Ga2BiSbPb4O2 (P21/m) by ML-r²SCAN+rVV10 => formation energy per atom -0.62 eV per atom
ZnGeTi2O6 (R3) by ML-r²SCAN => formation energy per atom -2.50 eV per atom
CrRh2Zr (Ama2) by ML-r²SCAN => formation energy per atom -0.53 eV per atom
K3Li3SiC7 (C2) by ML-r²SCAN => formation energy per atom -0.03 eV per atom